formula, method, remark, result
Ge/Si0.40625Ge0.59375 on InP(001), ML-HSE06 with spin–orbit coupling, this method failed a lab check, valence band lineup (Ge measured from Si₀.₄₀₆₂₅Ge₀.₅₉₃₇₅) 0.23 eV
"In₀.₃₁₂₅Ga₀.₆₈₇₅As₀.₈₁₂₅Sb₀.₁₈₇₅/InP heterostructure, pseudomorphic on InP(001)", ML-HSE06 with spin–orbit coupling, this method failed a lab check, valence band lineup (In₀.₃₁₂₅Ga₀.₆₈₇₅As₀.₈₁₂₅Sb₀.₁₈₇₅ measured from InP) 0.65 eV
"SiGe (87.5% Ge)/In₀.₃₇₅Al₀.₆₂₅As₀.₅P₀.₅ heterostructure, pseudomorphic on Si₀.₇₅Ge₀.₂₅(001)", ML-HSE06 with spin–orbit coupling, this method failed a lab check, valence band lineup (Si₀.₁₂₅Ge₀.₈₇₅ measured from In₀.₃₇₅Al₀.₆₂₅As₀.₅P₀.₅) 0.96 eV
"SiGe (96.875% Ge)/SiGe (68.75% Ge) heterostructure, pseudomorphic on Si₀.₉₃₇₅Ge₀.₀₆₂₅(001)", ML-HSE06 with spin–orbit coupling, this method failed a lab check, valence band lineup (Si₀.₀₃₁₂₅Ge₀.₉₆₈₇₅ measured from Si₀.₃₁₂₅Ge₀.₆₈₇₅) 0.30 eV
"ZnTe/MgSeTe (68.75% Te) heterostructure, pseudomorphic on Zn₀.₅Cd₀.₅Te(001)", ML-HSE06 with spin–orbit coupling, this method failed a lab check, valence band lineup (ZnTe measured from MgSe₀.₃₁₂₅Te₀.₆₈₇₅) 0.92 eV
"In₀.₈₁₂₅Al₀.₁₈₇₅As₀.₁₈₇₅P₀.₈₁₂₅/In₀.₁₂₅Al₀.₈₇₅As₀.₃₇₅P₀.₆₂₅ heterostructure, pseudomorphic on GaAs(110)", ML-HSE06 with spin–orbit coupling, this method failed a lab check, valence band lineup (In₀.₈₁₂₅Al₀.₁₈₇₅As₀.₁₈₇₅P₀.₈₁₂₅ measured from In₀.₁₂₅Al₀.₈₇₅As₀.₃₇₅P₀.₆₂₅) 0.43 eV
"Al₀.₁₈₇₅Ga₀.₈₁₂₅As₀.₃₇₅P₀.₆₂₅/CdMgS (12.5% Cd) heterostructure, pseudomorphic on Zn₀.₅₆₂₅Cd₀.₄₃₇₅S(001)", ML-HSE06 with spin–orbit coupling, this method failed a lab check, valence band lineup (Al₀.₁₈₇₅Ga₀.₈₁₂₅As₀.₃₇₅P₀.₆₂₅ measured from Cd₀.₁₂₅Mg₀.₈₇₅S) 2.08 eV
"SiGe (65.625% Ge)/Si heterostructure, pseudomorphic on GaAs(110)", ML-HSE06 with spin–orbit coupling, this method failed a lab check, valence band lineup (Si₀.₃₄₃₇₅Ge₀.₆₅₆₂₅ measured from Si) 0.37 eV
"AlAs₀.₂₅P₀.₃₁₂₅Sb₀.₄₃₇₅/AlAsSb (43.75% Sb) heterostructure, pseudomorphic on InAs₀.₃₁₂₅P₀.₆₈₇₅(001)", ML-HSE06 with spin–orbit coupling, this method failed a lab check, valence band lineup (AlAs₀.₂₅P₀.₃₁₂₅Sb₀.₄₃₇₅ measured from AlAs₀.₅₆₂₅Sb₀.₄₃₇₅) -0.02 eV
"InGaAs (37.5% In)/AlGaSb (87.5% Al) heterostructure, pseudomorphic on AlSb(001)", ML-HSE06 with spin–orbit coupling, this method failed a lab check, valence band lineup (In₀.₃₇₅Ga₀.₆₂₅As measured from Al₀.₈₇₅Ga₀.₁₂₅Sb) 0.08 eV
"AlGaP (75% Al)/AlP heterostructure, pseudomorphic on In₀.₂₅Ga₀.₇₅P(001)", ML-HSE06 with spin–orbit coupling, this method failed a lab check, valence band lineup (Al₀.₇₅Ga₀.₂₅P measured from AlP) 0.16 eV
"Si/Y₀.₂₅Ge₀.₇₅ heterostructure, pseudomorphic on Si₀.₂₅Ge₀.₇₅(001)", ML-HSE06 with spin–orbit coupling, this method failed a lab check, valence band lineup (Si measured from Y₀.₂₅Ge₀.₇₅) -0.41 eV
"InP/AlGaAs (50% Al) heterostructure, pseudomorphic on In₀.₄₃₇₅Ga₀.₅₆₂₅P(001)", ML-HSE06 with spin–orbit coupling, this method failed a lab check, valence band lineup (InP measured from Al₀.₅Ga₀.₅As) -0.02 eV
In0.5625Al0.4375As0.4375P0.5625/Zn0.375Mg0.625Se on Zn0.5Cd0.5Se(001), ML-HSE06 with spin–orbit coupling, this method failed a lab check, valence band lineup (In₀.₅₆₂₅Al₀.₄₃₇₅As₀.₄₃₇₅P₀.₅₆₂₅ measured from Zn₀.₃₇₅Mg₀.₆₂₅Se) 1.04 eV
"In₀.₃₇₅Ga₀.₆₂₅As₀.₈₇₅Sb₀.₁₂₅/InAlAs (75% In) heterostructure, pseudomorphic on InP(110)", ML-HSE06 with spin–orbit coupling, this method failed a lab check, valence band lineup (In₀.₃₇₅Ga₀.₆₂₅As₀.₈₇₅Sb₀.₁₂₅ measured from In₀.₇₅Al₀.₂₅As) 0.19 eV
InP/In0.8125Ga0.1875As0.0625P0.9375 on InP(001), ML-HSE06 with spin–orbit coupling, this method failed a lab check, valence band lineup (InP measured from In₀.₈₁₂₅Ga₀.₁₈₇₅As₀.₀₆₂₅P₀.₉₃₇₅) -0.09 eV
"Ge/SiGe (21.875% Ge) heterostructure, pseudomorphic on GaAs(110)", ML-HSE06 with spin–orbit coupling, this method failed a lab check, valence band lineup (Ge measured from Si₀.₇₈₁₂₅Ge₀.₂₁₈₇₅) 0.48 eV
"AlGaAs (50% Al)/MgSSe (31.25% Se) heterostructure, pseudomorphic on Ge(110)", ML-HSE06 with spin–orbit coupling, this method failed a lab check, valence band lineup (Al₀.₅Ga₀.₅As measured from MgS₀.₆₈₇₅Se₀.₃₁₂₅) 2.13 eV
In0.8125Al0.1875As0.5P0.5/In0.375Al0.125Ga0.5As on InP(001), ML-HSE06 with spin–orbit coupling, this method failed a lab check, valence band lineup (In₀.₈₁₂₅Al₀.₁₈₇₅As₀.₅P₀.₅ measured from In₀.₃₇₅Al₀.₁₂₅Ga₀.₅As) -0.26 eV
"SiSn (12.5% Sn)/In₀.₁₂₅Al₀.₃₁₂₅Ga₀.₅₆₂₅Sb heterostructure, pseudomorphic on Si(001)", ML-HSE06 with spin–orbit coupling, this method failed a lab check, valence band lineup (Si₀.₈₇₅Sn₀.₁₂₅ measured from In₀.₁₂₅Al₀.₃₁₂₅Ga₀.₅₆₂₅Sb) -0.91 eV
"InAsSb (6.25% Sb)/GaPSb (93.75% Sb) heterostructure, pseudomorphic on InP(001)", ML-HSE06 with spin–orbit coupling, this method failed a lab check, valence band lineup (InAs₀.₉₃₇₅Sb₀.₀₆₂₅ measured from GaP₀.₀₆₂₅Sb₀.₉₃₇₅) -0.52 eV
"In₀.₄₃₇₅Ga₀.₅₆₂₅As₀.₄₃₇₅Sb₀.₅₆₂₅/In₀.₃₇₅Ga₀.₆₂₅As₀.₃₇₅Sb₀.₆₂₅ heterostructure, pseudomorphic on GaSb(001)", ML-HSE06 with spin–orbit coupling, this method failed a lab check, valence band lineup (In₀.₄₃₇₅Ga₀.₅₆₂₅As₀.₄₃₇₅Sb₀.₅₆₂₅ measured from In₀.₃₇₅Ga₀.₆₂₅As₀.₃₇₅Sb₀.₆₂₅) -0.04 eV
"Al₀.₄₃₇₅Ga₀.₅₆₂₅As₀.₆₂₅P₀.₃₇₅/GaP heterostructure, pseudomorphic on GaAs(001)", ML-HSE06 with spin–orbit coupling, this method failed a lab check, valence band lineup (Al₀.₄₃₇₅Ga₀.₅₆₂₅As₀.₆₂₅P₀.₃₇₅ measured from GaP) -0.08 eV
Ge/In0.625Al0.375P on InP(001), ML-HSE06 with spin–orbit coupling, this method failed a lab check, valence band lineup (Ge measured from In₀.₆₂₅Al₀.₃₇₅P) 1.14 eV
"AlAsP (12.5% P)/GaAsSb (50% Sb) heterostructure, pseudomorphic on In₀.₈₁₂₅Al₀.₁₈₇₅P(001)", ML-HSE06 with spin–orbit coupling, this method failed a lab check, valence band lineup (AlAs₀.₈₇₅P₀.₁₂₅ measured from GaAs₀.₅Sb₀.₅) -0.99 eV
"AlGaSb (87.5% Al)/In₀.₀₆₂₅Al₀.₉₃₇₅As₀.₆₂₅Sb₀.₃₇₅ heterostructure, pseudomorphic on AlAs(110)", ML-HSE06 with spin–orbit coupling, this method failed a lab check, valence band lineup (Al₀.₈₇₅Ga₀.₁₂₅Sb measured from In₀.₀₆₂₅Al₀.₉₃₇₅As₀.₆₂₅Sb₀.₃₇₅) 0.63 eV
"InGaAs (6.25% In)/Al₀.₁₈₇₅Ga₀.₈₁₂₅As₀.₁₂₅P₀.₈₇₅ heterostructure, pseudomorphic on GaAs(001)", ML-HSE06 with spin–orbit coupling, this method failed a lab check, valence band lineup (In₀.₀₆₂₅Ga₀.₉₃₇₅As measured from Al₀.₁₈₇₅Ga₀.₈₁₂₅As₀.₁₂₅P₀.₈₇₅) 0.38 eV
"Al₀.₁₈₇₅Ga₀.₈₁₂₅As₀.₆₂₅P₀.₃₇₅/Ge heterostructure, pseudomorphic on Ge(110)", ML-HSE06 with spin–orbit coupling, this method failed a lab check, valence band lineup (Al₀.₁₈₇₅Ga₀.₈₁₂₅As₀.₆₂₅P₀.₃₇₅ measured from Ge) -0.84 eV
Si/In0.3125Al0.4375Ga0.25As on InP(001), ML-HSE06 with spin–orbit coupling, this method failed a lab check, valence band lineup (Si measured from In₀.₃₁₂₅Al₀.₄₃₇₅Ga₀.₂₅As) 0.23 eV
CdS0.5625Te0.4375/In0.3125Al0.1875Ga0.5As0.75Sb0.25 on GaSb(110), ML-HSE06 with spin–orbit coupling, this method failed a lab check, valence band lineup (CdS₀.₅₆₂₅Te₀.₄₃₇₅ measured from In₀.₃₁₂₅Al₀.₁₈₇₅Ga₀.₅As₀.₇₅Sb₀.₂₅) -0.80 eV
"InGaAs (6.25% In)/Al₀.₁₂₅Ga₀.₈₇₅As₀.₉₃₇₅Sb₀.₀₆₂₅ heterostructure, pseudomorphic on Zn₀.₅Cd₀.₅Se(001)", ML-HSE06 with spin–orbit coupling, this method failed a lab check, valence band lineup (In₀.₀₆₂₅Ga₀.₉₃₇₅As measured from Al₀.₁₂₅Ga₀.₈₇₅As₀.₉₃₇₅Sb₀.₀₆₂₅) 0.00 eV
In0.1875Ga0.8125As0.25Sb0.75/In0.625Al0.375As on InAs(001), ML-HSE06 with spin–orbit coupling, this method failed a lab check, valence band lineup (In₀.₁₈₇₅Ga₀.₈₁₂₅As₀.₂₅Sb₀.₇₅ measured from In₀.₆₂₅Al₀.₃₇₅As) 0.60 eV